Estimates, from a fitted model

For each compound: ML-estimated fundamental gap [electron volts]; ML-estimated Debye temperature θ_D [kelvin]; ML-estimated volume per atom [Å³ per atom]; ML-estimated melting point T_m [K]; ML-estimated α_L [10⁻⁶/K]
CeKO₃ | 3.37 391 15.92 1862 11.5
Sr2Ca(BiO3)2 | 3.17 275 17.07 1534 13.3
InAs₀.₀₃P₀.₉₇ | 1.33 301 25.4 1285 4.7
V₇LaO₁₉ | 2.23 375 13.53 1129 9.0
SnZnBa₂S₄ | 2.44 238 26.3 1362 14.9
Ag1.9Li0.1CO3 | 2.76 240 12.65 904 23.4
Fe(NO3)2 | 2.93 284 12.73 586 20.5
Rb₂Sn₃Sb₂O₁₀ | 3.34 356 15.53 1323 10.5
Ag₂GeSe₂S | 1.41 178 23.9 893 9.0
Si₀.₀₈TePb₀.₉₂ | 0.36 168 32.8 1125 20.4
AsSe₂ | 1.66 166 26.0 634 22.7
CdAgP | 0.51 234 19.31 1046 17.2
TaSnRbS₅ | 1.68 202 26.0 1135 17.6
SnZnBaSe₄ | 2.28 189 30.2 1251 13.4
Cd₃Sb₄Te₃Se₆ | 0.88 176 28.0 887 16.0
Zn₀.₇₅Be₀.₂₅P₄O₁₁ | 7.23 459 12.67 977 14.1
FeF1.96Cl0.04 | 5.71 421 12.29 1325 12.1
SiSe₂O₆ | 5.75 392 12.93 866 17.1
Sn₀.₇Ca₀.₃S | 1.27 261 24.1 1158 16.8
In10Ge4Pt3N6O20 | 2.25 367 13.01 1532 6.0
Ag2CdSiSe4 | 2.01 184 25.0 1115 6.4
BaLaZrZnO6 | 4.49 420 13.90 2086 10.8
Hg₂In₂Te₅ | 0.82 139 33.5 906 9.9
La₂SiTe₅ | 0.95 189 31.7 1430 14.1